Estimates, from a fitted model

# ML-estimated energy gap [eV]; ML-estimated shear modulus [GPa]; ML-estimated thermal conductivity [W/(m K)]; ML-estimated polycrystalline bulk modulus [GPa]; ML-estimated static dielectric constant ε_s
Ba2DyYO5, 4.7 51 1.47 102 20
YHfAgS4, 1.9 25 1.40 73 17
GaBiSb3H9C3, 1.5 9 1.88 15.2 9
FeMoWO6, 1.1 69 4.08 169 22
CsSi2Sb3, 0.8 13 3.24 24.2 12
Sc0.4W0.6Se1.38S0.62, 0.9 26 4.17 49.8 16
LaCaClO2, 5.5 40 2.97 77 16
TmVSe2O8, 2.6 40 1.68 63 18